Machine-learning estimates, not calculations

ML-predicted r²SCAN+rVV10 run on Ti3AlN(110) (Pm-3m) on top of scandium aluminate (100) (Pnma) (remark: this method failed a lab check: work of separation) finished: interface separation energy = 2.65 J m⁻²